Estimates from a network trained on simulations for real and hypothetical materials.

Within ML-r2SCAN+rVV10 with HSE06 band edges, the tetragonal K2HgO2 (001)/Ac3PSe4 (100) (P-43m) interface is found to have a VBM of K2HgO2 relative to Ac3PSe4 of -1.55 eV.
Within ML-DFT (r2SCAN), the cubic strontium lutetium oxide (311) surface (Fd-3m) (from the bulk band edges) is found to have an IP of 4.55 eV.
monoclinic Cu2Be3LuNaTe6 (C2/m) was studied in ML-DD-r2SCANH with spin-orbit coupling, where its predicted electronic band gap equals 1.47 eV.
the cubic LaSe (100)/cubic InSb (110) interface was studied in ML-r2SCAN+rVV10 with HSE06 band edges (remark: this method failed a lab check), where its ΦBn equals -0.16 eV.
the rhombohedral intermetallic Y3FeNi8 (21-37) surface (R-3m) was studied in ML-DFT (r2SCAN), where its specific surface energy equals 1.86 J/m^2.
the orthorhombic magnesium metasilicate (101) surface (Pnma) was studied in ML-RPBE, where its Ead of N using RPBE equals 2.65 eV.
triclinic SrMoN3 (strontium molybdenum nitride) (P1) was studied in ML-DFT (r2SCAN) (remark: without LO-TO splitting), where its top zone-centre optical mode equals 983 cm⁻¹.
Within ML-DFT (r2SCAN), orthorhombic ordered SnIn0.75Ga0.25 (Pmm2) is found to have a bare plasma frequency ωpl of 7.43 eV.